Machine-learning estimates, not calculations

surrogate r²SCAN+rVV10 predicts that Cr(110) on Ta-ended Ta2B(001) (CuAl2 structure) (remark: this method has passed no lab check, and failed one on pairs that react) has an interface separation energy of 4.6 J/m2. surrogate r²SCAN+rVV10 gives tetragonal VNi3(112) deposited on cubic Pt(111) a work of separation per unit area of 5 J/m2. surrogate r²SCAN+rVV10 predicts that orthorhombic LaInO3(110) deposited on trigonal Ba5Nb4O15(0001) has a work of separation per unit area of 1.2 J/m2. surrogate r²SCAN+rVV10 predicts that monoclinic MoTe2(001) deposited on tetragonal Ta2B(211) has a work of separation per unit area of 1.5 J/m2. surrogate r²SCAN+rVV10 predicts that tetragonal MgGeAs2(110) deposited on orthorhombic KCuO2(010) has a work of separation per unit area of 0.2 J/m2. surrogate r²SCAN+rVV10 gives I4/mmm In(110) on R-3m TlBiTe2(10-14) (remark: this method failed a lab check: work of separation) a work of separation per unit area of 0.6 J/m2. surrogate r²SCAN+rVV10 gives tetragonal TiAlN2(001) [rock salt (100)] deposited on hexagonal Pt2Ge(10-11) a work of separation per unit area of 2.6 J/m2. surrogate r²SCAN+rVV10 gives orthorhombic TiSi(210) deposited on tetragonal TiGa3(101) a work of separation per unit area of 2.6 J/m2. surrogate r²SCAN+rVV10 gives hexagonal Mo2GaC(10-12) deposited on cubic NiO(100) (remark: this method failed a lab check: work of separation) a work of separation per unit area of 1.8 J/m2. surrogate r²SCAN+rVV10 gives orthorhombic Si2N2O(110) deposited on rhombohedral MgB9N(0001) a work of separation per unit area of 2.3 J/m2. surrogate r²SCAN+rVV10 predicts that orthorhombic Cu3Al(100) deposited on hexagonal Hf(10-10) has a work of separation per unit area of 3.6 J/m2. surrogate r²SCAN+rVV10 predicts that hexagonal Er(0001) deposited on hexagonal GaN(0001)A (remark: this method failed a lab check: work of separation) has a work of separation per unit area of 4.1 J/m2. surrogate r²SCAN+rVV10 predicts that Pnma LaCrO3(110) on Pnnm FeP2(010) has a work of separation per unit area of 1.8 J/m2. surrogate r²SCAN+rVV10 gives orthorhombic PtGe2(110) deposited on cubic Cr(110) a work of separation per unit area of 2.9 J/m2. surrogate r²SCAN+rVV10 predicts that TiSi2(010) (Fddd) deposited on tetragonal LaSF(001) (remark: this method failed a lab check: work of separation) has a work of separation per unit area of 1.1 J/m2. surrogate r²SCAN+rVV10 gives hexagonal AuSn(10-11) deposited on cubic V(110) a work of separation per unit area of 3.1 J/m2.